ML estimates for known or invented materials (not first-principles results)

[ML-r²SCAN] crystalline W3MoN4 on amorphous HfSiO4 with 7 O/nm² between them (remark: a learned potential made the glass): unrelaxed W_sep = 2.3 J/m2